Rough figures, taken from calculations and perturbed at random

monoclinic HfO2, one N atom in place of a host O atom and one F atom in place of a host O atom on neighbouring sites
functional: approximate HSE06
remark: F_O–N_O(+6) may not be converged; the host may rearrange around N_O(+6); N_O(+6) may not be converged
Fermi-level-dependent binding energy at the host's own trapped hole's level: -1.17 eV

low quartz (SiO2), Mg-on-Si substitution immediately neighbouring one Na atom in an interstitial position
functional: approximate HSE06
pair binding energy at total charge -1: 2.37 eV

monoclinic ZrO2, nearest-neighbor pair of Mg replacing a Zr atom and Ge on the Zr site
functional: approximate HSE06
binding energy associated with Ge_Zr(0) + Mg_Zr(-2) → Ge_Zr–Mg_Zr(-2): -0.17 eV

Hf0.5Zr0.5O2 in hafnia's polar orthorhombic form, with Hf and Zr in alternate (001) planes, Ti_Hf substitution paired with Y in place of one Hf atom
functional: approximate HSE06
defect-pair binding energy for Ti_Hf(-2) + Y_Hf(-1) → Ti_Hf–Y_Hf(-3): 0.01 eV